Estimated by a model fitted to DFT

* dimolybdenum boride (101) [I4/mcm] on an OsAl₂ (001) [I4/mmm] substrate: ML-estimated r2SCAN+rVV10 (remark: this method failed a lab check: work of separation) work of separation per unit area 4.01 J m⁻²
* P-3m1 La2O2Se(0001) on Pnma Sr2Si(100): ML-estimated r2SCAN+rVV10 work of separation per unit area 0.55 J m⁻²
* lanthanum gallate (001) [Pnma] on a scandium(III) selenide (001) [Fddd] substrate: ML-estimated r2SCAN+rVV10 work of separation per unit area 1.36 J m⁻²
* indium fluoride (101̄4) [R3̄c] on a silica (100) [I4̄2d] substrate: ML-estimated r2SCAN+rVV10 work of separation per unit area 2.65 J m⁻²
* calcium metaniobate (100) [Pbcn] on a lanthanum tantalate (001) [P2₁/c] substrate: ML-estimated r2SCAN+rVV10 work of separation per unit area 1.61 J m⁻²
* niobium diarsenide (201̄) [C2/m] on a VNi₃ (001) [I4/mmm] substrate: ML-estimated r2SCAN+rVV10 work of separation per unit area 3.72 J m⁻²
* Ag₂BaSnS₄ (010) [I222] on an AgLaOS (001) [P4/nmm] substrate: ML-estimated r2SCAN+rVV10 work of separation per unit area 0.68 J m⁻²
* niobium-germanium (100) [Pm3̄n] on an iron (100) [Im3̄m] substrate: ML-estimated r2SCAN+rVV10 work of separation per unit area 3.71 J m⁻²
* titanium disilicide (010) [Fddd] on a palladium (111) [Fm3̄m] substrate: ML-estimated r2SCAN+rVV10 work of separation per unit area 4.48 J m⁻²
* P6/mmm TiB2(10-12) on Fd-3m MgCu2(100): ML-estimated r2SCAN+rVV10 work of separation per unit area 3.2 J m⁻²
* Ni₅Ge₃ (100) [C2] on a TaMoN (001) [P4/nmm] substrate: ML-estimated r2SCAN+rVV10 work of separation per unit area 2.13 J m⁻²
* zirconium monogermanide (010) [Pnma] on a HoTl (100) [Pm3̄m] substrate: ML-estimated r2SCAN+rVV10 work of separation per unit area 2.7 J m⁻²
* trinickel silicide (111) [Pm3̄m] on an aluminum (111) [Fm3̄m] substrate: ML-estimated r2SCAN+rVV10 work of separation per unit area 3.47 J m⁻²
* rhodium (111) [Fm3̄m] on a Mo₅Ge₃ (100) [I4/mcm] substrate: ML-estimated r2SCAN+rVV10 work of separation per unit area 3.55 J m⁻²
* aluminum phosphide (110) [F4̄3m] on a Gd₃NbO₇ (100) [Cmcm] substrate: ML-estimated r2SCAN+rVV10 work of separation per unit area 1.46 J m⁻²
* Pm-3m TbMg(110) on Pm-3m RuAl(110): ML-estimated r2SCAN+rVV10 work of separation per unit area 3.25 J m⁻²